Within ML-r2SCAN, Sr-doped Co at 750 K is found to have a grain boundary segregation free energy of -2.0 eV.
Within ML-r2SCAN, Br in Pd at 650 K is found to have a grain boundary segregation free energy of -0.8 eV.
Hf solute in hcp Co at 450 K was studied in ML-r2SCAN, where its grain boundary segregation free energy equals -0.7 eV.
Within ML-r2SCAN, O-doped Ni at 750 K is found to have a grain boundary segregation free energy of -1.3 eV.
Pb-doped Rh at 600 K was studied in ML-r2SCAN, where its grain boundary segregation free energy equals -0.9 eV.
B-doped Mo at 500 K was studied in ML-r2SCAN, where its grain boundary segregation free energy equals -3.0 eV.
Br-doped Cu at 500 K was studied in ML-r2SCAN, where its grain boundary segregation free energy equals -1.2 eV.
Within ML-r2SCAN, Y-doped Pt at 550 K is found to have a grain boundary segregation free energy of -0.7 eV.